Rough figures, taken from calculations and perturbed at random

[approximate HSE06] α-Al2O3, Ge_Al-H_i pair: binding energy (positive if they attract) (Ge_Al(+1) + H_i(-1) → Ge_Al–H_i(0)) = 1.5 eV
[approximate HSE06] α-quartz SiO2, C on the Si site next to Sn at a Si site: Fermi-level-dependent binding energy at the valence band's top = 0.48 eV